Estimates, from a fitted model

CrGeI5 is characterized by a room-temperature ML-estimated energy gap of 1.78 eV.
Re: ML-estimated band gap of Mo0.8W0.2S2
It's 2.0 electron volts.